PdMo(NH3)4O4 [I4_1/amd] by ML-r²SCAN+rVV10 shifted to the HSE06 gap → Abbe's number 33
O15H13Si3 [P-1] by ML-r²SCAN+rVV10 shifted to the HSE06 gap → Abbe's number 94
C2H6In2 [Fdd2] by ML-r²SCAN+rVV10 shifted to the HSE06 gap → Abbe's number 11
NaAgMnCl4 [Imma] by ML-r²SCAN+U shifted to the HSE06 gap → Abbe's number 36
Ni2AsPO7 [Cm] by ML-r²SCAN+U shifted to the HSE06 gap → Abbe's number 48
C7H7Cl2N [P2_1/c] by ML-r²SCAN+rVV10 shifted to the HSE06 gap → Abbe's number 23
Cs3ScAsSe3S2 [Cm] by ML-r²SCAN+rVV10 shifted to the HSE06 gap → Abbe's number 8
FeMnAlO4 [P4_122] by ML-r²SCAN+U shifted to the HSE06 gap → Abbe's number 10
KBaLaBr6 [C2/c] by ML-r²SCAN shifted to the HSE06 gap+SOC → Abbe's number 35
Dy2O2S [P6_3/mmc] by ML-r²SCAN shifted to the HSE06 gap → Abbe's number 30
NaAgCoBr4 [I-4] by ML-r²SCAN+U+rVV10 shifted to the HSE06 gap → Abbe's number 24
P10H9BrO3 [Pnma] by ML-r²SCAN+rVV10 shifted to the HSE06 gap → Abbe's number 20